Surrogate-model predictions

- P-3m1 La2O2S(0001) on P-3m1 TiS2(0001): ML-estimated r²SCAN+rVV10 work of separation 0.44 J/m²
- I41md TaAs(001) on Pnma SrZnO2(001): ML-estimated r²SCAN+rVV10 (remark: this method failed a lab check: work of separation) work of separation 2.61 J/m²